Estimated by a model fitted to DFT

ML-r2SCAN+rVV10 gives P63mc GaN(11-20) on P42/mbc SeO2(100) a work of separation of 0.6 J/m².

ML-r2SCAN+rVV10 predicts that P63/mmc ScTe(10-10) on I41/amd Sn(110) has a work of separation of 0.66 J/m².

ML-r2SCAN+rVV10 predicts that cubic ZrIr3(111) on a cubic Yb(111) substrate has a work of separation of 3.2 J/m².

ML-r2SCAN+rVV10 predicts that cubic LaSn3(110) on a hexagonal LaZn5(0001) substrate has a work of separation of 1.99 J/m².

ML-r2SCAN+rVV10 predicts that β-Ta2N(0001) on a cubic Laves phase NdMg2(111) substrate has a work of separation of 3.24 J/m².

ML-r2SCAN+rVV10 gives B2 TmTl(110) on a CsCl-type TiTc(110) substrate a work of separation of 2.99 J/m².

ML-r2SCAN+rVV10 gives orthorhombic IrSi(011) on an orthorhombic PtSi(011) substrate a work of separation of 3.69 J/m².

ML-r2SCAN+rVV10 gives B3 BeTe(110) on a monoclinic Ta2O5(110) substrate a work of separation of 0.46 J/m².

ML-r2SCAN+rVV10 predicts that the AgMg(110)/anatase-structured TiO2(001) interface (remark: this method failed a lab check: a work of adhesion's change between two substrates) has a work of separation of 1.34 J/m².

ML-r2SCAN+rVV10 gives hexagonal Mg(0001) on a cubic TiIr3(111) substrate a work of separation of 3.15 J/m².

ML-r2SCAN+rVV10 gives the Ti(0001)/Mg-ended MgB2(0001) interface (remark: this method has passed no lab check, and failed one on pairs that react) a work of separation of 2.72 J/m².

ML-r2SCAN+rVV10 gives tetragonal CoGa3(001) on a Cu3Au-type NbIr3(100) substrate a work of separation of 4.79 J/m².

ML-r2SCAN+rVV10 gives hexagonal WB2(0001) on a cubic LiCl(100) substrate (remark: this method failed a lab check: work of separation) a work of separation of 0.57 J/m².

ML-r2SCAN+rVV10 predicts that cubic AlAs(110) on a cubic SrN2O6(110) substrate has a work of separation of 0.69 J/m².

ML-r2SCAN+rVV10 gives hexagonal TaB2(0001) on a rhombohedral RbDyO2(10-11) substrate (remark: this method failed a lab check: work of separation) a work of separation of 0.74 J/m².

ML-r2SCAN+rVV10 gives hexagonal YSi2(10-10) on a cubic ScAuSn(100) substrate (remark: this method failed a lab check: work of separation) a work of separation of 1.9 J/m².

ML-r2SCAN+rVV10 predicts that TaN(10-11) (P-62m) on a tetragonal Hf2Ge(211) substrate has a work of separation of 3.83 J/m².

ML-r2SCAN+rVV10 predicts that cubic FeRh(110) on an orthorhombic Pd7Se4(010) substrate has a work of separation of 2.9 J/m².

ML-r2SCAN+rVV10 gives Pt(001) on NbO(110) (niobium monoxide structure) (remark: this method has passed no lab check, and failed one on pairs that react) a work of separation of 3.91 J/m².

ML-r2SCAN+rVV10 gives Pnma CaH2(001) on P-3m1 La2O3(0001) a work of separation of 0.99 J/m².

ML-r2SCAN+rVV10 predicts that P213 PtAl(110) on P63/mmc Os(10-11) has a work of separation of 4.22 J/m².

ML-r2SCAN+rVV10 predicts that rhombohedral PdCoO2(0001) on a tetragonal TiAl3(001) substrate has a work of separation of 5.6 J/m².

ML-r2SCAN+rVV10 predicts that orthorhombic Pd3Te2(110) on a monoclinic Ni3Sn4(20-1) substrate has a work of separation of 2.2 J/m².

ML-r2SCAN+rVV10 gives Fm-3m TbTe(100) on P6/mmm CoSn(0001) a work of separation of 1.87 J/m².